Output of a DFT surrogate for possibly hypothetical materials (not first-principles results).

In0.3125Al0.0625Ga0.625P/Si on In0.125Al0.875As(001); ML-HSE06 + SOC (remark: this method failed a lab check); valence-band edge of In₀.₃₁₂₅Al₀.₀₆₂₅Ga₀.₆₂₅P above that of Si -0.27 eV
junction between aluminum phosphide and In₀.₁₈₇₅Al₀.₂₅Ga₀.₅₆₂₅As, coherently strained to (001)-oriented GaAs₀.₈₇₅P₀.₁₂₅; ML-HSE06 + SOC (remark: this method failed a lab check); valence-band edge of AlP above that of In₀.₁₈₇₅Al₀.₂₅Ga₀.₅₆₂₅As -0.92 eV